Surrogate-model predictions

monoclinic HfO2, Ti in place of one Hf atom beside Ta replacing a Hf atom / ML-estimated HSE06 / pair binding energy (Ta_Hf(0) + Ti_Hf(-1) → Ta_Hf–Ti_Hf(-1)): 0.12 eV
α-Al2O3 (space group R-3c), Na_Al-Cu_i pair / surrogate HSE06 / defect-pair binding energy for Na_Al(-1) + Cu_i(+2) → Na_Al–Cu_i(+1): 2.18 eV